Learned estimates of DFT results for materials that may not exist (not simulated directly)

With ML-DD-RSH-CAM, we obtain for a V_O center in cubic TiOS (space group P2_13, #198) (remark: further charges may be stable) a transition level above valence band (+1/0) of 1.9 eV.
With ML-r2SCAN on a learned potential's paths, we obtain for interstitial cadmium diffusion in hexagonal CdO (space group P6_3mc, #186) (ion charge: 2, path: the easiest) a migration barrier of 0.2 eV.
With ML-r2SCAN, we obtain for tetragonal Sr4CaO5 (space group I4/m, #87) a bulk modulus of 96 GPa.
With ML-r2SCAN, we obtain for orthorhombic Cs2NaPO4 (space group Cmc2_1, #36) an electronic permittivity of 2.6.
With ML-HSE06, we obtain for SbTa2B3O12 (space group C2/c) an estimated band gap of 4.7 eV.
Calculations on R-3m Ti5Al2C3(0001) on Ia-3d Gd3Ga5O12(110) with ML-r2SCAN+rVV10 with HSE06 band edges (remark: this method failed a lab check; 4f levels left out) yield an electron barrier of 0.9 eV.
With ML-HSE06+SOC, we obtain for an AlGaAs (Al fraction 0.0625)/InGaP (In fraction 0.25) heterostructure grown on GaAs(110) (remark: this method failed a lab check) an electron barrier from the first layer into the second of 0.2 eV.
Calculations on a V_Ge⁰ center in orthorhombic BaGa2Ge2 (space group Cmcm, #63) (Ge-rich) with ML-r2SCAN yield a formation energy of 1.2 eV.
With ML-HSE06, we obtain for a-La0.45Si0.4Ta0.15O1.415N0.29 (remark: a learned potential made the glass) an estimated gap with tail states of 4.4 eV.
With ML-r2SCAN, we obtain for a dilute Ti dopant in hexagonal In (space group P6_3/mmc, #194) a heat of solution from its element of 0.4 eV.
Calculations on RhSeCl9 (space group P41) with ML-r2SCAN+rVV10 yield an estimated band gap of 1.2 eV.
Calculations on rhombohedral SrSnS2(0001) (space group R-3m, #166) (from the bulk band edges) with ML-HSE06 yield an ionization potential of 4.7 eV.